Surrogate-model predictions for real and hypothetical materials

Within ML-r2SCAN+U, (NH4)2Mo4O13 (space group P-1) (remark: without LO-TO splitting) is found to have a top optical phonon of 3557 cm-1. Within ML-r2SCAN+rVV10, Na2InSbSe4 (space group P2/m) (remark: without LO-TO splitting) is found to have a top optical phonon of 209 cm-1. ordered Al0.6Ga0.4Sb0.5As0.2P0.3 (space group Cm, monoclinic) was studied in ML-r2SCAN+rVV10 (remark: without LO-TO splitting), where its top optical phonon equals 420 cm-1. Within ML-r2SCAN+U+rVV10, Cu3Ag2MoF11 (space group Pbam) (remark: without LO-TO splitting) is found to have a top optical phonon of 578 cm-1. Within ML-r2SCAN+U, VAsO3 (space group Pnma, orthorhombic) (remark: without LO-TO splitting) is found to have a top optical phonon of 735 cm-1. Within ML-r2SCAN+U, Lu3RbO6 (space group P-1, triclinic) (remark: without LO-TO splitting) is found to have a top optical phonon of 860 cm-1. Within ML-r2SCAN+rVV10, RaY2Se4 (space group Pnma, orthorhombic) (remark: without LO-TO splitting) is found to have a top optical phonon of 224 cm-1. Sr3B2N4 (space group I4_1/amd, tetragonal) was studied in ML-r2SCAN (remark: without LO-TO splitting), where its top optical phonon equals 1772 cm-1. Hf2NbAs2O11 (space group Cc, monoclinic) was studied in ML-r2SCAN+U (remark: without LO-TO splitting), where its top optical phonon equals 966 cm-1. Cu3VK2S2 (space group Cmm2, orthorhombic) was studied in ML-r2SCAN (remark: without LO-TO splitting), where its top optical phonon equals 433 cm-1. Within ML-r2SCAN+U, Cr8Ga4AsP3O24 (space group P1) (remark: without LO-TO splitting) is found to have a top optical phonon of 1035 cm-1. Within ML-r2SCAN, Sr6Ga5CoRu3 (space group P1) (remark: without LO-TO splitting) is found to have a top optical phonon of 272 cm-1. Within ML-r2SCAN+rVV10, Hf2SiS6 (space group C2/m, monoclinic) (remark: without LO-TO splitting) is found to have a top optical phonon of 460 cm-1. Within ML-r2SCAN, Gd3NiAlS7 (space group P6_3, hexagonal) (remark: without LO-TO splitting) is found to have a top optical phonon of 479 cm-1. Within ML-r2SCAN+rVV10, Cs2CdCl2F2 (space group I4/mmm, tetragonal) (remark: without LO-TO splitting) is found to have a top optical phonon of 321 cm-1. Within ML-r2SCAN+U, Cs2NaRhF6 (space group Fm-3m, cubic) (remark: without LO-TO splitting) is found to have a top optical phonon of 520 cm-1. SrLaAlO4 (space group I4mm) was studied in ML-r2SCAN (remark: without LO-TO splitting), where its top optical phonon equals 644 cm-1. LiGaSn2Se6 (space group Cc, monoclinic) was studied in ML-HSEsol (remark: without LO-TO splitting), where its top optical phonon equals 328 cm-1. Within ML-r2SCAN+rVV10, KBaTe4F19 (space group C2/c, monoclinic) (remark: without LO-TO splitting) is found to have a top optical phonon of 626 cm-1. La6As2PF6 (space group P-31m, trigonal) was studied in ML-PBEsol+U (remark: without LO-TO splitting), where its top optical phonon equals 310 cm-1. Within ML-r2SCAN+U, Sr3WO6 (space group P2_1/c, monoclinic) (remark: without LO-TO splitting) is found to have a top optical phonon of 795 cm-1. Within ML-r2SCAN, CdSiAsP (space group Cc, monoclinic) (remark: without LO-TO splitting) is found to have a top optical phonon of 461 cm-1. Within ML-r2SCAN+U, K4Co2O5 (space group C2/c, monoclinic) (remark: without LO-TO splitting) is found to have a top optical phonon of 708 cm-1. LiMgInP2 (space group Pcca, orthorhombic) was studied in ML-r2SCAN (remark: without LO-TO splitting), where its top optical phonon equals 410 cm-1.